* Bi4GaZr4O14(PO4) in Pm, monoclinic: ML-HSE ΔEf -2.36 eV per atom